Estimated by a model fitted to DFT

bulk hexagonal BN, Na interstitial paired with a single La atom replacing B at nearest-neighbour distance / estimated HSE06 / binding energy (positive if they attract) (between neutral defects) 2.08 eV